Estimates for ideal, clean interfaces

We ran ML-estimated r2SCAN+rVV10 on an Ag(111)/PbF2(111) (fluorite structure) stack (remark: this method failed a lab check: a work of adhesion's change between two substrates) and found that its W_sep is 0.6 J/m².

We ran ML-estimated r2SCAN+rVV10 on P-421c Pd4Se(001) on Im-3m V(110) and found that its W_sep is 4.9 J/m².

When Im-3m Fe(110) on Pnma NiGe(001) is calculated with ML-estimated r2SCAN+rVV10, the W_sep is 3.2 J/m².

We ran ML-estimated r2SCAN+rVV10 on orthorhombic TlF(100) with a hexagonal TiB2(10-11) overlayer (remark: this method failed a lab check: work of separation) and found that its W_sep is 0.6 J/m².

We ran ML-estimated r2SCAN+rVV10 on cubic LaMg2(100) with a B2 ErMg(100) overlayer and found that its W_sep is 1.9 J/m².

When tetragonal TaAs(001) with a TaN(10-10) [P-6m2] overlayer is calculated with ML-estimated r2SCAN+rVV10, the W_sep is 3.6 J/m².

We ran ML-estimated r2SCAN+rVV10 on Pm-3m LaCd(100) on Fd-3m HfMo2(100) and found that its W_sep is 3.6 J/m².

When orthorhombic SrGd2O4(100) with an orthorhombic PtSi(100) overlayer is calculated with ML-estimated r2SCAN+rVV10 (remark: this method failed a lab check: work of separation), the W_sep is 1.8 J/m².

When P-3m1 Ni2In3(0001) on P63/mmc Ti3Al(0001) is calculated with ML-estimated r2SCAN+rVV10, the W_sep is 2.7 J/m².

We ran ML-estimated r2SCAN+rVV10 on cubic PbSe(111) with an orthorhombic Cu2SnTe3(121) overlayer (remark: this method failed a lab check: work of separation) and found that its W_sep is 0.6 J/m².

We ran ML-estimated r2SCAN+rVV10 on fcc Ni(100) with a fcc Th(111) overlayer and found that its W_sep is 4.2 J/m².

We ran ML-estimated r2SCAN+rVV10 on tetragonal FeNi(001) with a β′-TaRu(111) overlayer and found that its W_sep is 4.2 J/m².

We ran ML-estimated r2SCAN+rVV10 on tetragonal MgH2(110) with a cubic GeTe(110) overlayer and found that its W_sep is 0.4 J/m².

When a Pt(111)/TiO2(001) (brookite structure) stack is calculated with ML-estimated r2SCAN+rVV10 (remark: this method failed a lab check: a work of adhesion's change between two substrates), the W_sep is 1.2 J/m².

We ran ML-estimated r2SCAN+rVV10 on Cmc21 WP2(010) on Pbcn AlTaO4(010) (remark: this method failed a lab check: work of separation) and found that its W_sep is 0.5 J/m².

When cubic LaSn3(111) with an orthorhombic Hf3AlN(001) overlayer is calculated with ML-estimated r2SCAN+rVV10, the W_sep is 2.4 J/m².

When cubic NaF(100) with an orthorhombic NiSi(001) overlayer is calculated with ML-estimated r2SCAN+rVV10 (remark: this method failed a lab check: work of separation), the W_sep is 0.6 J/m².

When I41/amd MoB(001) on Pnma BaCl2(100) is calculated with ML-estimated r2SCAN+rVV10 (remark: this method failed a lab check: work of separation), the W_sep is 0.7 J/m².

We ran ML-estimated r2SCAN+rVV10 on cubic SrO(100) with a cubic InAs(110) overlayer and found that its W_sep is 0.5 J/m².

When hexagonal LaCu2(10-11) with a TiSi2(001) [Cmcm] overlayer is calculated with ML-estimated r2SCAN+rVV10, the W_sep is 2.7 J/m².

When rock-salt InTe(100) with a rock-salt ThSe(100) overlayer is calculated with ML-estimated r2SCAN+rVV10, the W_sep is 1.6 J/m².

When cubic TiIr3(110) with a C15 YRh2(110) overlayer is calculated with ML-estimated r2SCAN+rVV10, the W_sep is 5.2 J/m².

When a Ca(111)/LaGaO3(010) (orthorhombic perovskite structure) stack is calculated with ML-estimated r2SCAN+rVV10 (remark: this method failed a lab check: a work of adhesion's change between two substrates), the W_sep is 3.3 J/m².

We ran ML-estimated r2SCAN+rVV10 on cubic Na2S(111) with a cubic SnTe(111) overlayer and found that its W_sep is 0.4 J/m².

We ran ML-estimated r2SCAN+rVV10 on chalcopyrite MgGeP2(110) with a WC-type MoP(10-10) overlayer (remark: this method failed a lab check: work of separation) and found that its W_sep is 1.3 J/m².

We ran ML-estimated r2SCAN+rVV10 on a Sr(111)/ZnO(11−20) (wurtzite structure) stack (remark: this method failed a lab check: a work of adhesion's change between two substrates) and found that its W_sep is 1.6 J/m².

We ran ML-estimated r2SCAN+rVV10 on tetragonal TaMoN(001) with a fcc Pd(100) overlayer and found that its W_sep is 2.9 J/m².

We ran ML-estimated r2SCAN+rVV10 on bcc Ta(100) with a Heusler Co2FeSi(111) overlayer and found that its W_sep is 5.3 J/m².

When a Pd(111)/CdF2(110) (fluorite structure) stack is calculated with ML-estimated r2SCAN+rVV10 (remark: this method failed a lab check: a work of adhesion's change between two substrates), the W_sep is 1.1 J/m².

We ran ML-estimated r2SCAN+rVV10 on F-43m YNiSb(100) on I4/mmm Sr2TiO4(001) and found that its W_sep is 1 J/m².

We ran ML-estimated r2SCAN+rVV10 on hcp Tl(10-10) with a trigonal Ag2F(01-11) overlayer and found that its W_sep is 1.1 J/m².

When orthorhombic InS(010) with an orthorhombic PdGe(011) overlayer is calculated with ML-estimated r2SCAN+rVV10 (remark: this method failed a lab check: work of separation), the W_sep is 1 J/m².